# Learned estimates of DFT results (not first-principles results)

When neutral V$_{\mathrm{Mg}}$ in ordered Mg$_{0.5}$Cd$_{0.5}$Se (P$\bar{4}$m2, no. 115) (Mg-rich) is calculated with ML-DFT (r2SCAN), the formation energy is 5.5 eV. When Bi(TeO$_3$)F(120) surface (Pca2$_1$, no. 29) (from the bulk band edges) is calculated with ML-DFT (r2SCAN), the ionization potential is 6.4 eV. When Si$_{\mathrm{B}}$ in CaGaO(BO$_3$) (Ccc2, no. 37) is calculated with ML-r2SCAN with HSE06 band edges (remark: further charges may be stable), the trap level E$_t$ − E$_v$ (0/+) is 4.8 eV. We ran ML-DFT (r2SCAN) on gallium in copper at 750 K and found that its intergranular segregation free energy is -0.2 eV. We ran ML-DFT (r2SCAN) on ordered Hf$_{0.5}$Ti$_{0.5}$O$_2$ (P2$_1$2$_1$2$_1$, no. 19) (temperature: 300) and found that its mean κ$_{lat}$ at 300 K with no phonon–isotope scattering (r2SCAN phonon BTE) is 4 W/m-K. When Hf5Zr3N2 (Ibam) is calculated with ML-DFT (r2SCAN), the incompressibility is 135 GPa. When the K$_{0.5}$Na$_{0.5}$TaO$_3$/LaSc$_{0.75}$Lu$_{0.25}$O$_3$ heterojunction (substrate: Ca$_{0.5}$Pb$_{0.5}$ZrO$_3$(001)) is calculated with an ML model of a dielectric-dependent hybrid + spin-orbit coupling (remark: this method failed a lab check), the E$_c$(LaSc$_{0.75}$Lu$_{0.25}$O$_3$) - E$_c$(K$_{0.5}$Na$_{0.5}$TaO$_3$) is 2.6 eV. We ran ML-r2SCAN and r2SCAN+rVV10 on KLuZnTe$_3$ (Cmcm, no. 63) and found that its electronic contribution to the dielectric constant is 6.4. We ran ML-DFT (PBEsol) on Cu$_4$S$_3$ (P6$_3$/m, no. 176) and found that its shear modulus G is 15 GPa. We ran ML-r2SCAN+rVV10 on the KMnF$_3$(111) (Pm$\bar{3}$m)/MoS$_2$(0001) (P6$_3$/mmc) interface (remark: this method failed a lab check) and found that its work of interfacial separation is 0.3 J/m^2. When KZr$_2$N$_3$(101) surface (I4/mmm, no. 139) is calculated with ML-DFT (r2SCAN), the ionization potential is 3.1 eV. When the (010) surface of Ag2AuTaS4 (Pmn21) is calculated with ML-r2SCAN+rVV10, the E$_{surf}$ is 0.3 J/m^2.